Machine-learning estimates, not calculations

{"compound": "beta-Si3N4", "space_group": "P63/m", "system": "Be at a Si site paired with Ta in place of one Si atom", "method": "ML-predicted HSE06", "remark": "shallow levels aren't counted", "thermodynamic charge transition level (0/-1) from the valence band [eV]": 0.81}